ML estimates.

[ML-DFT (r2SCAN)] Gd₃Nb₃Al₂MoO₁₈ (C2, No. 5): effective mass (holes) = 4.9 m0
[ML-DFT (r2SCAN)] Cu2SiSe2S (R-3m): effective mass (holes) = 0.75 m0
[ML-r2SCAN+rVV10] Rb4CuSb22Cl3 (Cmce): effective mass (holes) = 0.55 m0
[ML-DFT (r2SCAN)] Ca₂P₂O₇ (C2/m, No. 12): effective mass (holes) = 3.12 m0
[ML-r2SCAN+rVV10] Na₃Ca₂TaSe₆ (C2/m, No. 12): effective mass (holes) = 0.93 m0
[ML-DFT (r2SCAN)] LuBe₂NbAlB₃O₁₂ (R-3, No. 148): effective mass (holes) = 4.2 m0
[ML-DFT (r2SCAN)] BaBiMgF₇ (P2₁/c, No. 14): effective mass (holes) = 8.2 m0
[ML-DFT (r2SCAN)] K₃Tm₃ZrS₈ (R-3m, No. 166): effective mass (holes) = 0.88 m0
[ML-DFT (r2SCAN)] GdYGe₂O₇ (P2₁/c, No. 14): effective mass (holes) = 5.7 m0
[ML-DFT (r2SCAN)] GeSiSe₃ (C2/m, No. 12): effective mass (holes) = 0.88 m0
[ML-DFT (r2SCAN)] Cs₂GeO₃ (Cmcm, No. 63): effective mass (holes) = 6.2 m0
[ML-DFT (r2SCAN)] InYN2 (Pna21): effective mass (holes) = 1.91 m0
[ML-r2SCAN+rVV10] RbK3Na2Sb2 (P3m1): effective mass (holes) = 2.78 m0
[ML-DFT (r2SCAN)] SrMg3(PO4)6 (R3): effective mass (holes) = 17.4 m0
[ML-r2SCAN+rVV10] FrPaBr6 (P-31m): effective mass (holes) = 2.89 m0
[ML-r2SCAN+rVV10] Cs₄AuIBr₂ (P2/m, No. 10): effective mass (holes) = 3.9 m0